Approximate values from a learned model for possibly hypothetical materials.

| Crystal | Symmetry | Case | Method | Remark | Transition level above valence band (+1/0) [eV] |
|---|---|---|---|---|---|
| ordered In0.5Ga0.5As | I-42d | antisite As on the In sublattice (As_In) | ML-r2SCAN with HSE06 band edges | further charges may be stable | 0.6 |